Surrogate-model predictions

Task: estimate the ML-predicted HSE06 result for Al on Ga's site next to Na on Zn's site in InGaZnO4 [P2/m] (an ordered alloy).
Answer: binding energy (positive if they attract) (Al_Ga(0) + Na_Zn(-1) → Al_Ga–Na_Zn(-1)) 0.02 eV

Q: What does surrogate HSE06 give for a P–Li defect pair (P$_{Zr}$–Li$_{i}$) in HfZrO$_{4}$ [Pc, #7] (an ordered alloy)?
A: The binding energy (positive if they attract) (Fermi level at the conduction band's bottom) is 0.83 eV.

Q: What does ML-estimated HSE06 give for a La–Nb defect pair (La$_{Sc}$–Nb$_{Sc}$) in cubic Sc$_{2}$O$_{3}$ [Ia$\bar{3}$, #206]?
A: The binding energy (positive if they attract) (La_Sc(0) + Nb_Sc(0) → La_Sc–Nb_Sc(0)) is 0.23 eV.

Q: What does ML-estimated HSE06 give for an As–Cl defect pair (As$_{Ga}$–Cl$_{N}$) in GaN?
A: The binding energy (positive if they attract) (between neutral defects) is 1.16 eV.

Task: estimate the estimated HSE06 result for an Al–Li defect pair (Al$_{In}$–Li$_{In}$) in bixbyite In$_{2}$O$_{3}$ [Ia$\bar{3}$, #206].
Answer: binding energy (positive if they attract) (Al_In(0) + Li_In(-2) → Al_In–Li_In(-2)) 0.03 eV

Task: estimate the ML-HSE06 result for a Be–Mg defect pair (Be$_{Hf}$–Mg$_{Hf}$) in HfO$_{2}$ [Pca2$_{1}$, #29].
Answer: binding energy (positive if they attract) (Fermi level at mid-gap) -0.4 eV

Task: estimate the ML-estimated HSE06 result for an Al–B defect pair (Al$_{C}$–B$_{Si}$) in 4H-SiC.
Answer: binding energy (positive if they attract) (Al_C(+1) + B_Si(-1) → Al_C–B_Si(0)) 2.09 eV

Q: What does ML-estimated HSE06 give for a N–Ni defect pair (N$_{O}$–Ni$_{Ga}$) in monoclinic Ga$_{2}$O$_{3}$?
A: The binding energy (positive if they attract) (N_O(+1) + Ni_Ga(0) → N_O–Ni_Ga(+1)) is 1.07 eV.